RbSc2Au2Ga2 (space group R-3m, #166) was studied in ML-r2SCAN meta-GGA, where its predicted bandgap equals 0.00 eV.
Within ML-r2SCAN meta-GGA, the dilute limit of Sn doping in Mo (space group Im-3m, #229) is found to have an enthalpy of solution from the pure element of 0.58 eV.
Dy2Bi3S9N3 (space group Pnma) was studied in ML-r2SCAN+rVV10, where its isotropic average of the lattice thermal conductivity tensor at 300 K without isotopic disorder (phonon Boltzmann equation, r2SCAN meta-GGA) equals 0.95 W m⁻¹ K⁻¹.
Within ML-r2SCAN meta-GGA, Os2TaIn (space group Fm-3m, #225) is found to have an incompressibility of 270 GPa.